According to ML-r2SCAN, the AgZn2 (111) surface (Fd-3m, no. 227) has a r2SCAN-calculated hydrogen adsorption energy ΔE_H of 0.07 eV.

According to ML-r2SCAN, amorphous Ge25H54N21 at 2.417 g/cm³ (remark: a learned potential made the glass) has a low-frequency dielectric constant of 9.3.

At the ML-HSE06 level, LaAc3O4Se2 (C2/m, no. 12) shows a predicted bandgap of 3.54 eV.

According to ML-r2SCAN, a La3Ta gate electrode on ZrO2 (remark: a learned potential made the glass; this method failed a lab check) has an effective work function of 3.58 eV.